Surrogate-model predictions

Within ML-predicted r2SCAN+rVV10, the KInTe2(110)/Hf2N2S(01-11) interface is found to have a work per unit area to separate the interface into two free surfaces of 0.42 J/m². Within ML-predicted r2SCAN+rVV10, the B13C2(01-15)/WC(10-10) interface is found to have a work per unit area to separate the interface into two free surfaces of 4.4 J/m². Within ML-predicted r2SCAN+rVV10, Rh(001) in contact with TiSi-terminated Mn5Si3-type Ti5Si3(0001) (remark: this method has passed no lab check, and failed one on pairs that react) is found to have a reversible work per unit area to separate the interface into two free surfaces of 5.25 J/m². the Pd7Se4(010)/RuIn3(101) interface was studied in ML-predicted r2SCAN+rVV10 (remark: this method failed a lab check: work of separation), where its work per unit area to separate the interface into two free surfaces equals 2.47 J/m².